copper tungstate (Pca21), substitutional praseodymium on the copper site | an ML model of the study of a defect (r²SCAN+rVV10, against HSE06's band edges, with one trapped carrier's self-interaction removed) (remark: further charges may be stable) | mid-gap defect formation energy in the most favourable chemical-potential limit: 1.30 eV
KBa4Ac2In3Se9 (P21, monoclinic) | ML-r²SCAN+rVV10 | compression modulus: 34.9 GPa
Pnma Cd2GeAs4(100) on C2/c ZrMo2O8(001) | ML-r²SCAN+rVV10 with HSE06 band edges | valence band step from the substrate to the film: 3.71 eV
amorphous Ta81As19 oxynitride with 20% N | ML-r²SCAN (remark: a learned potential made the glass) | predicted electronic band gap taking tail states into account: 2.69 eV
double-layer MgCl2 | ML-r²SCAN+rVV10 (remark: this method failed a lab check) | interfacial work of separation: 0.168 J m⁻²
MgCd2HgTe4 (I-4), F on Te's site, in the growth that favours it most | ML-r²SCAN+rVV10 with HSE06 band edges (remark: further charges may be stable) | formation energy (E_F = E_g/2): 1.95 eV
MgO2H2(0001) (P-3m1) with a chromium(111) (Im-3m) overlayer | ML-r²SCAN+rVV10 with HSE06 band edges (remark: this method failed a lab check) | electron injection barrier: 1.72 eV
Y21P48H31 glass (at.%, 1.798 g/cc) | ML-r²SCAN+rVV10 (remark: a learned potential made the glass) | energy of formation ΔE_f: -0.66 eV per atom